Machine-learning estimates, not calculations

aluminium nitride (AlN), complex of scandium substituting for aluminum and rhenium substituting for aluminum / estimated hybrid DFT (HSE06) / pairing energy for neutral pair from neutral constituents (positive means attraction) 0.27 eV
monoclinic HfO2 [P21/c], Li on Hf's site next to Sn on Hf's site / estimated hybrid DFT (HSE06) / pairing energy for (Li(Hf)–Sn(Hf))^1- formed from Li(Hf)^1- + Sn(Hf)^0 (positive means attraction) 0.27 eV
4H-SiC [P63mc], Au on C's site next to N on C's site / ML-predicted hybrid DFT (HSE06) / pairing energy for neutral pair from neutral constituents (positive means attraction) 2.56 eV
monoclinic zirconium oxide [P21/c], complex of lithium at an interstitial site and a zirconium-on-oxygen antisite defect / estimated hybrid DFT (HSE06) (remark: shallow levels aren't counted) / transition level ε(3+/2+) measured from the VBM 3.43 eV